Surrogate-model predictions

1. diamond cubic Si, interstitial Ni next to interstitial Si: estimated HSE06 binding energy evaluated at the valence band's top 0.45 eV
2. beta-Si3N4 (P63/m), B replacing a Si atom next to In at a Si site: ML-predicted HSE06 binding energy (positive if they attract) (between neutral defects) 0.9 eV
3. α-GaN, Nb_Ga-O_N complex: ML-estimated HSE06 binding energy (positive if they attract) (between neutral defects) 0.29 eV
4. alpha-quartz SiO2, nearest-neighbor pair of a C_Si substitution and Be at a Si site: ML-estimated HSE06 binding energy with the Fermi level at the valence band's top 0.99 eV
5. hexagonal La2O3, interstitial Li next to C on the La sublattice: ML-estimated HSE06 neutral complex dissociation energy 2.66 eV
6. Ge-I, complex of a Cu atom occupying a Ge site and a N_Ge substitution: ML-HSE06 energy gain upon Cu_Ge(-1) + N_Ge(+1) → Cu_Ge–N_Ge(0) 1.32 eV
7. β-Ga2O3, Sb_Ga substitution next to an O atom at an interstitial site: ML-HSE06 energy released by the reaction Sb_Ga(+2) + O_i(-2) → Sb_Ga–O_i(0) 2.29 eV
8. monoclinic ZrO2 (P21/c), substitutional Ta on the Zr site adjacent to a single Fe interstitial: ML-HSE06 pair binding energy (Ta_Zr(+1) + Fe_i(0) → Ta_Zr–Fe_i(+1)) 0.17 eV